Machine-learning estimates, not calculations

AlP(111)A/Cu₂MgSiSe₄(010) stack
functional: ML-r²SCAN+rVV10
interface separation energy: 0.8 J/m²

TiSi₂(010) [Cmcm]/Pt₂Ge(101̄0) stack
functional: ML-r²SCAN+rVV10
interface separation energy: 3.72 J/m²

R-3m Al4C3(0001) on C2/m ZnV2O6(10-1)
functional: ML-r²SCAN+rVV10
interface separation energy: 1.02 J/m²

HfB₂(101̄1)/P₂O₅(100) stack
functional: ML-r²SCAN+rVV10
remark: this method failed a lab check: work of separation
interface separation energy: 0.66 J/m²

Sb₂Te₃(0001)/CuInTe₂(110) stack
functional: ML-r²SCAN+rVV10
interface separation energy: 0.19 J/m²

Ag(001) on NiSi(111) (MnP structure)
functional: ML-r²SCAN+rVV10
remark: this method has passed no lab check, and failed one on pairs that react
work of interfacial separation per unit area: 2.18 J/m²

CaAg(001)/SiS₂(010) stack
functional: ML-r²SCAN+rVV10
remark: this method failed a lab check: work of separation
interface separation energy: 0.4 J/m²

Ibam SiSe2(010) on F-43m AlSb(110)
functional: ML-r²SCAN+rVV10
interface separation energy: 0.21 J/m²